Calculated results with some random noise added

| formula | symmetry | case | theory | remark | result |
|---|---|---|---|---|---|
| α-quartz SiO2 | P3221 | Ga on Si's site next to interstitial Cu | approximate HSE06 | - | binding energy (positive if they attract) (between neutral defects) 6.58 eV |
| diamond cubic Si | Fd-3m | S occupying one Si site immediately neighbouring the As-on-Si substitution | approximate HSE06 | - | binding energy (positive if they attract) (between neutral defects) 1.65 eV |
| monoclinic HfO2 | - | Ta at a Hf site beside Mg on the Hf site | approximate HSE06 | - | binding energy (positive if they attract) (Mg_Hf(-2) + Ta_Hf(-1) → Mg_Hf–Ta_Hf(-3)) -0.44 eV |
| wurtzite GaN | P63mc | nearest-neighbour configuration of a single Cd atom replacing Ga and a vacant Ga site | approximate HSE06 | Cd_Ga–v_Ga(+1) can rearrange into a lower defect; the host may rearrange around Cd_Ga–v_Ga(+1); Cd_Ga–v_Ga can rearrange into a lower defect | defect-pair binding energy for Cd_Ga(0) + v_Ga(+1) → Cd_Ga–v_Ga(+1) 1.35 eV |